These calculated values have been blurred a little, so none is exact

SiC, N interstitial in the 0 charge state, 4H, unpaired electrons: 1 by approximate HSE06 -> kinetic barrier to long-range diffusion (within the (0 0 1) plane) 2.65 eV